ML-r2SCAN+rVV10 with HSE06 band edges predicts that Cr2AlC (0001) [P6_3/mmc] on ZrO2 (101) [P4_2/nmc], coincidence cell 3 (remark: this method failed a lab check) has a Schottky barrier height for electrons of 1.48 eV.